{"formula": "hexagonal Ca₃Ag₂In", "sg": "P6/mmm, #191", "case": "In/Ag site exchange, charge: 0", "xc": "ML-r2SCAN", "energy cost of swapping two nearby atoms [eV]": 0.19}
{"formula": "Nb5Ge3", "sg": "I4/mcm", "case": "Ge and Nb on each other's sites, charge: 0", "xc": "ML-r2SCAN", "energy cost of swapping two nearby atoms [eV]": 3.60}
{"formula": "tetragonal NaInS₂", "sg": "I-42d, #122", "case": "In/Na site exchange, charge: 0", "xc": "ML-r2SCAN", "energy cost of swapping two nearby atoms [eV]": 1.40}
{"formula": "rhombohedral CoRuRh₂", "sg": "R-3m, #166", "case": "Rh/Co site exchange, charge: 0", "xc": "ML-r2SCAN", "energy cost of swapping two nearby atoms [eV]": -0.04}
{"formula": "tetragonal Mg₂MnO₄", "sg": "I4/mmm, #139", "case": "Mn/Mg site exchange, charge: 0", "xc": "ML-r2SCAN+U", "energy cost of swapping two nearby atoms [eV]": 1.64}
{"formula": "monoclinic MoAl₄", "sg": "Cm, #8", "case": "Al/Mo site exchange, charge: 0", "xc": "ML-r2SCAN", "energy cost of swapping two nearby atoms [eV]": 1.48}
{"formula": "orthorhombic Sc₄AuSiN", "sg": "Cmcm, #63", "case": "Si/N site exchange, charge: 0", "xc": "ML-r2SCAN", "energy cost of swapping two nearby atoms [eV]": 3.60}
{"formula": "triclinic C₆H₈O₆U", "sg": "P-1, #2", "case": "C/H site exchange, charge: 0", "xc": "ML-r2SCAN", "energy cost of swapping two nearby atoms [eV]": 1.33}
{"formula": "hexagonal LaPdP", "sg": "P6₃/mmc, #194", "case": "La/Pd site exchange, charge: 0", "xc": "ML-r2SCAN", "energy cost of swapping two nearby atoms [eV]": 5.58}
{"formula": "rhombohedral Be₄HgS₅", "sg": "R3m, #160", "case": "Hg/Be site exchange, charge: 0", "xc": "ML-r2SCAN", "energy cost of swapping two nearby atoms [eV]": -0.10}
{"formula": "cubic Sr₆HfO₈", "sg": "Fm-3m, #225", "case": "Sr/Hf site exchange, charge: 0", "xc": "ML-r2SCAN", "energy cost of swapping two nearby atoms [eV]": 2.59}
{"formula": "tetragonal LaPt₂Si₂", "sg": "I4/mmm, #139", "case": "Pt/Si site exchange, charge: 0", "xc": "ML-r2SCAN", "energy cost of swapping two nearby atoms [eV]": 1.54}
{"formula": "rhombohedral Ba₂AuP", "sg": "R3m, #160", "case": "Au/Ba site exchange, charge: 0", "xc": "ML-r2SCAN+rVV10", "energy cost of swapping two nearby atoms [eV]": 3.19}
{"formula": "cubic monocalcium aluminate (CaAl₂O₄)", "sg": "Fd-3m, #227", "case": "Al/Ca site exchange, charge: 0", "xc": "ML-r2SCAN", "energy cost of swapping two nearby atoms [eV]": 0.77}
{"formula": "orthorhombic Ga₂AlN₃", "sg": "Cmc2₁, #36", "case": "Al/Ga site exchange, charge: 0", "xc": "ML-r2SCAN", "energy cost of swapping two nearby atoms [eV]": 0.04}
{"formula": "tetragonal SrCu₂O₃", "sg": "I4₁/amd, #141", "case": "Cu/Sr site exchange, charge: 0", "xc": "ML-r2SCAN", "energy cost of swapping two nearby atoms [eV]": 2.79}
{"formula": "cubic La₁₂Rh₆In", "sg": "Im-3, #204", "case": "La/Rh site exchange, charge: 0", "xc": "ML-r2SCAN", "energy cost of swapping two nearby atoms [eV]": 2.64}
{"formula": "In7AlP8", "sg": "F-43m", "case": "Al and In on each other's sites, charge: 0", "xc": "ML-r2SCAN", "energy cost of swapping two nearby atoms [eV]": -0.20}
{"formula": "triclinic Al₂SiS₅", "sg": "P-1, #2", "case": "Al/Si site exchange, charge: 0", "xc": "ML-r2SCAN", "energy cost of swapping two nearby atoms [eV]": 0.79}
{"formula": "tetragonal CaMnPt₆Al₂", "sg": "I4/mmm, #139", "case": "Pt/Al site exchange, charge: 0", "xc": "ML-r2SCAN", "energy cost of swapping two nearby atoms [eV]": 1.67}
{"formula": "SiS2", "sg": "C2/m", "case": "Si and S on each other's sites, charge: 0", "xc": "ML-r2SCAN+rVV10", "energy cost of swapping two nearby atoms [eV]": 4.95}
{"formula": "orthorhombic Be₃Zn₃P₄", "sg": "Pmm2, #25", "case": "Zn/Be site exchange, charge: 0", "xc": "ML-r2SCAN", "energy cost of swapping two nearby atoms [eV]": -0.10}
{"formula": "tetragonal Co₃B₂", "sg": "P4/mbm, #127", "case": "B/Co site exchange, charge: 0", "xc": "ML-r2SCAN", "energy cost of swapping two nearby atoms [eV]": 3.40}
{"formula": "cubic ZnCu₂O₄", "sg": "Fd-3m, #227", "case": "Cu/Zn site exchange, charge: 0", "xc": "ML-r2SCAN+U", "energy cost of swapping two nearby atoms [eV]": 1.31}